# Predictions of a model fitted to DFT for materials that may not exist (not simulated directly)

Ni2AlSi2 (space group P-3m1) by ML-r²SCAN → Poisson's ratio 0.291
VTa2Mo (space group Immm) by ML-r²SCAN → Poisson's ratio 0.346
Sr2Pd3Ru4Ga (space group P-4m2) by ML-r²SCAN → Poisson's ratio 0.347
LuAlGaCN (space group P1) by ML-r²SCAN → Poisson's ratio 0.224